Estimates, from a fitted model

Columns: ML-estimated formation enthalpy [eV/atom]; ML-estimated Debye temperature θ_D [kelvin]; ML-estimated bulk modulus [gigapascals]
F4 Li1 Sb1 [P3_121] = -2.64 250 20.1
I3 Rb1 Te1 = -0.76 110 12.2
ScBr3 (scandium bromide) = -1.99 170 15.5
ZnSn = -0.02 200 54
Sb2 Se4 Zn1 = -0.40 170 28.0
Cs1.94Na0.06CrN5O15 = -0.81 230 19.8
SnCd4Se6 (tin cadmium selenide) = -0.59 180 34.7
Sr2SO5 = -2.70 360 68
NaCu = 0.13 210 24.2
KNbTe2 (potassium niobium telluride) = -0.81 230 48.7
Co6 Lu1 N17 Se5 = 0.20 310 50.0
W-Pt compound W0.01Pt0.99 [Fm-3m] = 0.02 230 290
Eu2Sn2S7 (europium tin sulfide) = -1.26 250 53
KC3 (potassium carbide) = 0.11 280 26.6
Re1 S1 Sb1 = -0.31 290 101
Br9 Cl2 La3 Pd1 = -2.00 160 27.0